# Estimates from a network trained on simulations for materials that may not exist (not first-principles results)

At the ML-r2SCAN level, Li2Er2B2SeO10 [P21/c] shows an ionic permittivity of 6.